{"formula": "Cmc21 WP2(010) on Fd-3m ScNi2(100)", "xc": "ML-r2SCAN+rVV10", "remark": "this method failed a lab check", "work of separation [J/m²]": 3.5}
{"formula": "film of tetragonal InPS4(100) on cubic HfO2(111)", "xc": "ML-r2SCAN+rVV10", "remark": "this method failed a lab check", "work of separation [J/m²]": 0.3}
{"formula": "film of tetragonal AlGaAs2(001) [zincblende (100)] on monoclinic ZrS3(001)", "xc": "ML-r2SCAN+rVV10", "remark": "this method failed a lab check", "work of separation [J/m²]": 0.3}
{"formula": "P6/mmm LaCu2(10-11) on Fm-3m VP(100)", "xc": "ML-r2SCAN+rVV10", "remark": "this method failed a lab check", "work of separation [J/m²]": 2.1}
{"formula": "film of cubic SrF2(110) on cubic GeTe(100)", "xc": "ML-r2SCAN+rVV10", "remark": "this method failed a lab check", "work of separation [J/m²]": 0.3}
{"formula": "P-6m2 WN(0001) on Fm-3m TaN(100)", "xc": "ML-r2SCAN+rVV10", "remark": "this method failed a lab check", "work of separation [J/m²]": 4.9}
{"formula": "film of cubic C(110) on cubic AgCl(110)", "xc": "ML-r2SCAN+rVV10", "remark": "this method failed a lab check", "work of separation [J/m²]": 1.1}
{"formula": "P63/mmc Ta2GaC(0001) on P42/nmc ZrO2(100), fit 2", "xc": "ML-r2SCAN+rVV10", "remark": "this method failed a lab check", "work of separation [J/m²]": 2.1}